Crystal, Functional, Remark, Result
"P4/mbm Hf3Ge2(100)/F-43m ZnSe(111)B Schottky contact, fit 4", ML-r2SCAN+rVV10 with HSE06 band edges, this method failed a lab check, electron barrier 0.94 eV
InAs0.0625P0.9375/In0.625Al0.375As on InP(001), ML-HSE06 + SOC, this method failed a lab check, electron barrier from the first layer into the second 0.08 eV